Estimates, from a fitted model

Columns: ML-estimated ionization energy [electronvolts]; ML-estimated atomic volume [Å³]; ML-estimated energy gap [eV]; ML-estimated high-frequency dielectric constant; ML-estimated volume modulus [GPa]
Sn3.908Si0.1P2.92 = 4.94, 23, 0.71, 22, 48.6
K3Sb2I9 = 5.93, 44, 2.00, 5.5, 12.6
Pb5Se2I6 = 6.00, 36, 1.92, 9, 19.9
K3HI4 = 6.68, 38, 5.22, 3.0, 12.6
BaFFeS (#129) = 4.43, 19.7, 1.71, 4.7, 60
VPS3 = 6.06, 19.5, 1.19, 7.8, 31.4
W0.92Nb0.08Se2 = 5.16, 20, 1.46, 12, 50
SrMg2P2 = 4.59, 23, 2.09, 6.9, 55
S8.1Sb0.08As7.92 = 6.07, 25, 2.28, 7.0, 10.7
Ba3Se4 (#166) = 4.38, 33, 1.77, 6.0, 35.5
GeO = 5.73, 15.0, 1.97, 6.1, 39.6
ZrS1.8Te0.2 = 6.36, 24, 1.05, 9, 37.7
Ge2SeO = 5.49, 21, 1.57, 9, 29.6
Zn1.74Sn0.26N2 (#186) = 5.59, 11.7, 1.71, 6.2, 151
Cu1.9Li0.1SnS3 = 5.51, 20, 1.06, 9, 66
NiAsSe3 = 5.77, 21, 0.89, 12, 36.5
SbAuS2 = 5.60, 23, 1.66, 11, 30.8
Zr0.9Pd0.1Br3.23 (#193) = 6.43, 32, 1.49, 5.1, 11.2
Na4SrSnBr2O4 = 5.98, 18.1, 3.73, 2.9, 41.4
CSeNCl3O6 = 8.80, 17.8, 3.55, 2.8, 10.8
Ba0.99La0.01SnO3 = 6.62, 13.9, 3.30, 4.2, 170
PrBe3P3 = 4.65, 15.8, 0.45, 11, 90
Rb0.2Cs2.8Lu2Cl9 = 7.43, 32, 7.09, 2.8, 18.9
NaZr2BeH11 = 5.65, 8.6, 3.07, 5.3, 54
AlO (#225) = 5.55, 10.8, 3.50, 4.5, 150
Zr1.03Se1.25Te0.75 = 5.64, 27, 0.58, 12, 35.3
MgH8C2S2N6 (#14) = 6.73, 11.7, 4.32, 2.8, 13.7
Au3S3Sb = 5.72, 22, 1.87, 9, 29.8